## Y3Ge4(001) [Cmcm] contact to zinc telluride (100) [F-43m]
ML-r2SCAN+rVV10 with HSE06 band edges results
remark: this method failed a lab check
Schottky barrier to the conduction band: 1.2 eV